# Neural-network predictions for real and hypothetical materials

Task: estimate the ML-r²SCAN+rVV10 result for the (121) surface plane of BiBr5 (I4/m, #87) (from the bulk band edges).
Answer: ionization energy 7.14 eV

Q: What does ML-HSE06 give for the (112) surface plane of AlTlAs2 (P-4m2, #115) (from the bulk band edges)?
A: The ionization energy is 5.17 eV.

Q: What does ML-HSE06 give for the (001) surface plane of CaSeO4·2H2O (C2/c, #15) (from the bulk band edges)?
A: The ionization energy is 8.86 eV.

Task: estimate the ML-HSE06 result for the (010) surface of ZnGeO3 (Cmcm) (from the bulk band edges).
Answer: ionization energy 7.98 eV

Task: estimate the ML-HSE06 result for the (010) surface plane of Hf2Sc2O7 (C2/m, #12) (from the bulk band edges).
Answer: ionization energy 7.30 eV

Q: What does ML-HSE06 give for the (010) surface of Ag2CdSiS4 (Pmn21) (from the bulk band edges)?
A: The ionization energy is 6.08 eV.

Task: estimate the ML-HSE06 result for the (001) surface plane of Y2SrSe4 (Pnma, #62) (from the bulk band edges).
Answer: ionization energy 5.96 eV

Task: estimate the ML-HSE06 result for the (110) surface plane of NbTbO4 (C2/c, #15) (from the bulk band edges) (remark: 4f levels left out).
Answer: ionization energy 6.35 eV

Task: estimate the ML-r2SCAN result for the (001) surface plane of PbRuBe3Sr6O12 (Pmm2, #25) (from the bulk band edges).
Answer: ionization energy 2.62 eV

Task: estimate the ML-r²SCAN+U result for the (100) surface of YVF7 (P21/c) (from the bulk band edges).
Answer: ionization energy 8.23 eV

Q: What does ML-HSE06 give for the (10-12) surface of Ca2PdF8 (P-31m) (from the bulk band edges)?
A: The ionization energy is 10.40 eV.

Task: estimate the ML-r2SCAN result for the (001) surface plane of LaNaSi2S6 (P-1, #2) (from the bulk band edges).
Answer: ionization energy 5.81 eV

Q: What does ML-r2SCAN give for the (010) surface plane of CdGeO3 (P-1, #2) (from the bulk band edges)?
A: The ionization energy is 7.21 eV.

Q: What does ML-r2SCAN give for the (100) surface of MgHgP (Pnma) (from the bulk band edges)?
A: The ionization energy is 4.21 eV.

Q: What does ML-r2SCAN give for the (111) surface of TiO2 (Fm-3m) (from the bulk band edges)?
A: The ionization energy is 7.25 eV.

Task: estimate the ML-r2SCAN result for the (100) surface plane of Hf3Sr4O10 (I4/mmm, #139) (from the bulk band edges).
Answer: ionization energy 4.72 eV